Estimates, from a fitted model

For each compound: ML-estimated v_T [km/s]; ML-estimated bulk modulus [gigapascals]; ML-estimated volume per atom [Å³/atom]
Al2.7In1.3Sb3As: 2.5 58 28.8
EuCF7: 2.0 28 13.48
Cd2Si0.44Sn0.55Bi0.0095Ge0.0005: 1.8 52 24.2
K4Ti3S14: 2.2 21 24.3
V5C3: 5.0 270 10.12
Ca2BeAsP (space group Cmc21): 3.7 58 21.3
half-Heusler HoSbPt: 2.3 130 23.0
SrCS3: 2.3 33 22.0
Ba2.96Y0.04Sb2: 1.7 30 41.5
Cs2KNbS4: 1.5 17 33.9
HoPd3Se4: 1.7 100 20.2
AgLuSe2: 1.8 58 24.1
K3TbAs2O8: 2.6 51 16.00
SMoFe: 3.3 180 13.52
Nb2C: 3.7 240 13.89
Y0.15Ti0.85C0.97: 5.8 220 11.21
Cr2Rh0.15Al0.85C: 4.2 160 11.28
YTlS2: 2.2 48 25.7
Ho3Hf2C3N2 (space group Fm-3m): 3.6 180 14.29
La3Fe5O12 (space group Ia-3d): 3.3 140 12.86
Ni5B0.61P2.39 (space group I4/mcm): 3.0 200 10.83
Fe3Hg4Ge3W2O17: 2.2 90 13.74
Zr4VCo2Ni3: 2.5 140 15.46
Cu0.02Fe0.98: 3.2 160 11.80